Values estimated by a neural network:

With ML-r2SCAN+rVV10, we obtain for Na2Ag(C5O5)2·6H2O [P-1, triclinic] a shear modulus of 12.0 GPa.
With ML-r2SCAN+U, we obtain for AgPd2CoCl8 [Cmmm, orthorhombic] (remark: without LO-TO splitting) a top optical phonon of 324 cm⁻¹.
With ML-DFT (r2SCAN), we obtain for the V_Si^{0} defect in magnesium metasilicate [R-3, rhombohedral] (μ_Si at the Si-rich limit) a defect formation energy of 14.60 eV.
Calculations on the SrGeO3/KNbO3 heterojunction, (001) orientation, at the in-plane lattice constant of NdGaO3 with an ML model of a dielectric-dependent hybrid + SOC (remark: this method failed a lab check) yield a hole barrier from the first layer into the second of 0.18 eV.
Calculations on ZnO(10-10) covered by PtPb4 with ML-DFT (r2SCAN) yield an interface energy of 0.91 J/m².
Calculations on CsRhF4 [P-1, triclinic] with ML-hybrid DFT (HSE06) yield an electronic permittivity of 2.53.
Calculations on In2MoO6 [P321, trigonal] with ML-r2SCAN+U+rVV10 yield a hole mass of 5.3 m_e.
With ML-DFT (r2SCAN), we obtain for YCuO3 [Pnma] (at 300 K) an isotopically pure lattice thermal conductivity of 9.7 W/(m K).
Calculations on TaNiRu [Cm] with ML-OFR2 yield an energy of formation of -0.30 eV per atom.
With ML-hybrid DFT (HSE06), we obtain for F on O's site in Zn2TiO4 [Pnma] (remark: further charges may be stable) a transition level above valence band (+1/0) of 3.84 eV.
Calculations on Im-3m Nb(111) on R-3m KLaTe2(10-14) with ML-r2SCAN+rVV10 with HSE06 band edges (remark: this method failed a lab check) yield an electron barrier of 0.35 eV.
With ML-HSE06 + SOC, we obtain for the In0.6875Ga0.3125As0.4375Sb0.5625/In0.6875Al0.125Ga0.1875As heterojunction, (001) orientation, at the in-plane lattice constant of InP (remark: this method failed a lab check) an electron barrier from the first layer into the second of -0.21 eV.
Calculations on MgAuAl3 [I4mm, tetragonal] with ML-DFT (r2SCAN) yield a bulk modulus of 84 GPa.
Calculations on Li2MgCo2P5O17 [P21/c, monoclinic] with ML-hybrid DFT (HSE06) yield an electronic permittivity of 2.64.
With ML-DFT (r2SCAN), we obtain for Rb2Ti3Ga2O10 [P-1, triclinic] (remark: without LO-TO splitting) a top optical phonon of 883 cm⁻¹.
With an ML model of a learned potential, we obtain for GeSiAsTeS glass (atomic ratio Ge:Si:As:Te:S = 14:11:43:6:26) a density of 3.69 g/cm³.
Calculations on Ir3Cu/a-HfO2 with ML-DFT (r2SCAN) (remark: a learned potential made the glass) yield a unrelaxed work of separation of 1.88 J/m².
With ML-r2SCAN+rVV10, we obtain for Si–Ga–W–O glass (21.7 at.% Si, 10.7 at.% Ga, 2.1 at.% W and 65.6 at.% O) (remark: a learned potential made the glass) a Young's modulus of 60 GPa.
Calculations on 2L-Ti3Se2 with ML-r2SCAN+rVV10 (remark: this method failed a lab check) yield a work of separation of 0.464 J/m².
With ML-DFT (r2SCAN), we obtain for SrLa2MgCo [P4/mmm, tetragonal] a plasma frequency of 2.94 eV.
With ML-r2SCAN+rVV10 on a learned potential's paths, we obtain for Cu_i diffusion in Cu2CdTiS4 [Pc, monoclinic] (ion charge: 2, path: the easiest) a migration barrier of 0.16 eV.
Calculations on the (001) facet of La2Fe2O3Te2 [I4/mmm, tetragonal] with ML-DFT (r2SCAN) yield a surface energy of 0.63 J/m².
Calculations on Ba–B–O–N glass (42.7 at.% Ba, 7.5 at.% B, 41.3 at.% O and 8.5 at.% N) with ML-r2SCAN+rVV10 (remark: a learned potential made the glass) yield a Young's modulus of 35.2 GPa.
With ML-DFT (r2SCAN), we obtain for Be4Cd4NiRu [I4/m, tetragonal] a shear modulus of 45.7 GPa.
With ML-hybrid DFT (HSE06), we obtain for F on O's site in CaW2Au2O10 [I41/a] (remark: further charges may be stable) a transition level above valence band (+1/0) of 2.40 eV.
Calculations on the (310) facet of Tb2ZnS4 [Fd-3m, cubic] with ML-DFT (r2SCAN) yield a surface energy of 0.68 J/m².
Calculations on Si–Y–O–N glass (29.2 at.% Si, 5.6 at.% Y, 61.9 at.% O and 3.3 at.% N) with an ML model of a learned potential yield a density of 2.69 g/cm³.
Calculations on La3Mg7Ga4Sn3 [C2/m, monoclinic] with ML-DFT (r2SCAN) yield a bulk modulus of 54 GPa.
Calculations on GeAsTeSe glass (atomic ratio Ge:As:Te:Se = 28:28:30:14) with an ML model of a learned potential yield a density of 4.93 g/cm³.
With ML-r2SCAN+rVV10 with HSE06 band edges, we obtain for the P21/m HfSe3(10-1)/Fm-3m HfO2(111) interface a valence offset (film less substrate) of 3.13 eV.
Calculations on monolayer GaTe on Y(0001) with ML-r2SCAN+rVV10 with HSE06 band edges (remark: this method failed a lab check) yield an electron barrier of 1.00 eV.
Calculations on Hf on Al's site in Al2O3 [C2/m] with ML-PBE0 (remark: further charges may be stable) yield a transition level above valence band (+1/0) of 6.17 eV.